These calculated values have been blurred a little, so none is exact

Compound	Symmetry	Case	Theory	Remark	Result
Si2N2O	Cmc2_1, no. 36	vacancy-assisted diffusion of substitutional F on N sites, orthorhombic, charge state +3	approximate DFT-HSE06	r2SCAN's barrier changed by -0.31 eV from the smaller supercell to the larger, so it may not be converged in the cell's size; The guest and the vacancy have formal charges of one sign, so they may repel, and be kept together only by the definition; At the highest saddle the closed shell isn't the lowest electronic state	migration energy along [0 1 0] 4.4 eV
SiC	F-43m, no. 216	vacancy-assisted diffusion of substitutional Bi on Si sites, 3C, charge state -1, unpaired electrons: 2	approximate DFT-HSE06	The final single points moved r2SCAN's barrier by +0.19 eV, so it depends on the k-points, or on which electronic state a run finds; At the lowest form or the saddle a carrier is only weakly bound, and spreads over much of the supercell; In HSE06 the form with 0 unpaired electrons is 0.09 eV lower, and its own barrier is 4.93 eV	3D migration energy barrier Em 4.55 eV
BAs	F-43m, no. 216	Mn(i) diffusion, zinc-blende, charge state +1, unpaired electrons: 4	approximate DFT-r2SCAN	-	3D migration energy barrier Em 1.74 eV
monoclinic HfO2	P21/c	Sr on Hf's site next to interstitial Cu	approximate DFT-HSE06	-	(0/1-) level relative to the valence band maximum 3.36 eV
HfZrO4	Pc, no. 7	nearest-neighbor Si(Hf)–V(Hf) pair, modeled as an ordered alloy	approximate DFT-HSE06	Si_Hf–v_Hf(-4) may not be converged; v_Hf can rearrange into a lower defect	pairing energy (Si(Hf)⁰ + V(Hf)⁴⁻ -> (Si(Hf)–V(Hf))⁴⁻, isolated defects minus complex) 1.21 eV
antiferrodistortive SrTiO3	-	nearest-neighbor Al(Ti)–V(O) pair	approximate DFT-HSE06	sensitive to the host's soft mode; the perfect host can distort, which the reference lacks	(2+/1+) level's depth below the conduction band minimum 2.67 eV
BeO	P63mc	Mg migration by the interstitial mechanism, wurtzite, charge +2	approximate DFT-r2SCAN	In r2SCAN a form with the displaced host atom further from the guest, or the host further rearranged, lies up to 0.2 eV below the lowest compact form	(0 0 1) in-plane migration barrier 1.48 eV
beta-Si3N4	P63/m	O on N's site next to Si on N's site	approximate DFT-HSE06	some electrons of O_N–Si_N(-4) may be the host's own; O_N–Si_N(-4) may not be converged; the host may rearrange around O_N(-3); some electrons of O_N(-3) may be the host's own	pairing energy (Fermi level at the conduction band minimum, isolated defects minus complex) 0.41 eV
Y3Al5O12	Ia-3d	Co migration by the interstitial mechanism, garnet, charge +3, unpaired electrons: 4	approximate DFT-HSE06	-	3D migration energy barrier Em 0.94 eV
InGaZnO4	P2/m, no. 10	nearest-neighbor Si(Ga)–F(i) pair, modeled as an ordered alloy	approximate DFT-HSE06	Si_Ga–F_i can rearrange into a lower defect; F_i can rearrange into a lower defect	pairing energy (Si(Ga)¹⁺ + F(i)⁰ -> (Si(Ga)–F(i))¹⁺, isolated defects minus complex) -0.33 eV
Y2O3	Ia-3, no. 206	Pd(i) diffusion, bixbyite, charge state 0	approximate DFT-r2SCAN	-	3D migration energy barrier Em 0.62 eV
bixbyite In2O3	Ia-3, no. 206	nearest-neighbor Mg(In)–N(O) pair	approximate DFT-HSE06	-	pairing energy (neutral pair from neutral constituents, isolated defects minus complex) 1.44 eV